Surrogate-model predictions

[ML-estimated HSE06] zinc blende cadmium telluride in F-43m, C(Te)-F(Te) pair: pairing energy for neutral pair from neutral constituents (> 0 is attractive) = 1.31 eV